# Output of a DFT surrogate for materials that may not exist (not calculations)

Task: estimate the ML-r2SCAN+rVV10 shifted to the HSE06 gap result for HfCaLi2F8 (space group I-4, tetragonal).
Answer: efficiency of an ideal solar cell 0.5 μm thick by direct absorption 0 %

Task: estimate the ML-r2SCAN+rVV10 result for SnMgSe2 (space group Pmc21, orthorhombic).
Answer: hole mass (along c) 0.8 m_e

Q: What does ML-r2SCAN+rVV10 give for La9Te10P5Ru6 (space group C2/m, monoclinic)?
A: The least unscreened plasma energy over polarisations is 0.8 eV.

Task: estimate the ML-DFT-r2SCAN result for Cr2TiCP (space group Cmcm, orthorhombic).
Answer: highest plasma frequency 2.8 eV